Machine-learning estimates, not calculations

{"compound": "polar orthorhombic hafnium dioxide", "space_group": "No. 29", "system": "complex of Fe on the Hf site and Si on the Hf site", "method": "estimated HSE06 hybrid DFT", "E_bind ((Fe_Hf-Si_Hf)′′ from Fe_Hf′′ + Si_Hf^{×}, positive if bound) [eV]": 0.36}
{"compound": "ordered Hf0.5Zr0.5O2", "space_group": "No. 7", "system": "complex of P on the Zr site and Ta on the Hf site, an ordered alloy", "method": "ML-estimated HSE06 hybrid DFT", "E_bind ((P_Zr-Ta_Hf)′ from P_Zr′ + Ta_Hf^{×}, positive if bound) [eV]": 0.37}
{"compound": "alpha-aluminium oxide", "system": "complex of an Al-site vacancy and an O self-interstitial", "method": "surrogate HSE06 hybrid DFT", "E_bind ((V_Al-O_i)′ from V_Al′ + O_i^{×}, positive if bound) [eV]": 2.64}
{"compound": "monoclinic zirconium oxide", "system": "complex of As on the O site and Ca on the Zr site", "method": "ML-HSE06 hybrid DFT", "E_bind (neutral defects, positive if bound) [eV]": 3.67}
{"compound": "cubic scandium(III) oxide", "system": "complex of Zn on the Sc site and a Li interstitial", "method": "ML-predicted HSE06 hybrid DFT", "E_bind ((Zn_Sc-Li_i)′′ from Zn_Sc′ + Li_i′, positive if bound) [eV]": 1.25}
{"compound": "zinc-blende GaP", "space_group": "F-43m", "system": "Al on Ga's site next to interstitial Mn", "method": "ML-predicted HSE06 hybrid DFT", "E_bind (Fermi level at the conduction band minimum, positive if bound) [eV]": 0.14}
{"compound": "disilicon dinitride oxide", "space_group": "No. 36", "system": "complex of Ta on the Si site and an O-site vacancy", "method": "ML-estimated HSE06 hybrid DFT", "E_bind ((Ta_Si-V_O)^{•••} from Ta_Si^{•} + V_O^{••}, positive if bound) [eV]": -0.85}
{"compound": "hafnon (hafnium orthosilicate)", "system": "complex of Mg on the Hf site and Mg on the Hf site", "method": "surrogate HSE06 hybrid DFT", "E_bind ((Mg_Hf-Mg_Hf)′ from Mg_Hf′ + Mg_Hf^{×}, positive if bound) [eV]": 1.12}
{"compound": "2H-tungsten(IV) selenide", "system": "complex of La on the W site and a Se-site vacancy", "method": "surrogate HSE06 hybrid DFT", "E_bind (Fermi level at the valence band maximum, positive if bound) [eV]": 1.48}
{"compound": "zinc-blende cadmium(II) telluride", "space_group": "No. 216", "system": "complex of a Te-site vacancy and a Ni interstitial", "method": "ML-predicted HSE06 hybrid DFT", "E_bind ((V_Te-Ni_i)^{••} from V_Te^{••} + Ni_i^{×}, positive if bound) [eV]": 0.37}
{"compound": "wurtzite aluminium nitride", "space_group": "No. 186", "system": "complex of W on the Al site and a Fe interstitial", "method": "estimated HSE06 hybrid DFT", "E_bind ((W_Al-Fe_i)^{•••••} from W_Al^{•••} + Fe_i^{••}, positive if bound) [eV]": -2.58}
{"compound": "4H-SiC", "space_group": "P63mc", "system": "Sc on Si's site next to interstitial N", "method": "ML-predicted HSE06 hybrid DFT", "E_bind ((Sc_Si-N_i)′′ from Sc_Si′ + N_i′, positive if bound) [eV]": 0.16}